We used a machine-learned model to estimate what the named method would give for every value below; these are not calculations or measurements. Some random noise has been added.

As for the complex formed by Si-site Zr and Ge-site Se (Zr<sub>Si</sub>–Se<sub>Ge</sub>) in zinc-blende SiGe (chemically ordered alloy), the binding energy (positive if they attract) (between neutral defects) with ML-HSE06 comes out at 1.6 eV.
Note that the ML-r2SCAN+rVV10 relaxed work of adhesion for TiAl(101) deposited over 5.1 atoms/nm² of nitrogen on HfO2(111) (baddeleyite structure) (remark: this method failed a lab check: a work of adhesion's change between two substrates) is about 2.27 J m-2.
Within ML-HSE06, the E_bind for neutral pair from neutral constituents (energy released on pairing) for a La substitutional on Si paired with a Zn substitutional on Si (La_Si–Zn_Si) in 4H-carborundum comes to 0.6 eV.
Evaluating the E_bind for neutral defects (positive if bound) for a pair made of silver at the aluminum position and oxygen at the nitrogen position in wurtzite aluminum nitride (No. 186) with ML-HSE06 gives about 4.9 eV.
For the complex formed by carbon at the oxygen position and manganese at an interstitial site in beta-gallium oxide, the pair binding energy (energy released on pairing) for neutral defects at the ML-HSE06 level of theory is about 3.6 eV.
For a defect pair of substitutional Cl on the O site and substitutional F on the O site (ClO–FO) in α-SnO (P4/nmm, #129), the ML-HSE06 binding energy E_b for neutral pair from neutral constituents (energy released on pairing) is 0.52 eV.
Note that the ML-HSE06 binding energy (neutral pair from neutral constituents, positive means attraction) for the H_{O}–Se_{O} complex in ferroelectric orthorhombic HfO2 is 0.7 eV.
For silver at an interstitial site held at the B2V complex in diamond-cubic Ge (Fd-3m), ML-HSE06 gives the trapping energy (energy released when the neutral cluster binds one more neutral interstitial) as 3.8 eV.
According to ML-HSE06, the pair binding energy (neutral pair from neutral constituents, isolated defects minus complex) for the Ca-Al pair (Ca_Si–Al_Si) in elemental silicon equals about 1.5 eV.
Within the ML-r2SCAN+rVV10 approximation, the work of separation (relaxed separated slabs minus the joined interface, per unit area, with the impurity on its preferred side) for the In(101)/ZrO2(001) (tetragonal zirconia structure) junction incorporating fluorine at a dose of 5.8e14 cm^-2 (remark: this method failed a lab check: a work of adhesion's change between two substrates) takes the value 1.1 J m-2.
The predicted binding energy (positive if they attract) (between neutral defects) for the Pdᵢ-Zrᵢ complex in zincblende ZnSe, using ML-HSE06, is 1.6 eV.
This section concerns the Ag(111)/ReB2(11-20) (rhenium diboride type) stack with silicon at an areal density of 8.0 nm^-2 between the layers (remark: not checked against measurements), whose relaxed work of separation (cost per unit area of detaching the film, with the impurity on the more favourable face) in ML-r²SCAN is 1.30 J m-2.
ML-r²SCAN puts the work of separation after relaxation for Hf(0001) bonded to CoSi(001) (FeSi type) with 10.4 atoms/nm² of magnesium in between (remark: not checked against measurements) at about 2.31 J m-2.
This section concerns the (Zn(Ge)–Wᵢ) defect complex in germanium, whose binding energy (positive if they attract) (between neutral defects) in ML-HSE06 is 1.77 eV.
For the segregation energy (best interface site versus semiconductor bulk, negative values favour pile-up) of an interstitial carbon atom placed at the HfTiO4-on-Si(100) interface (remark: an idealized interface; a learned potential made the glass), ML-r²SCAN yields about -1.23 eV.
The table lists the ML-HSE06 binding energy of the added interstitial for an interstitial gold atom bound to a vacancy whose nearest neighbours include one Sb in Ge (remark: all defects neutral) as 4.02 eV.
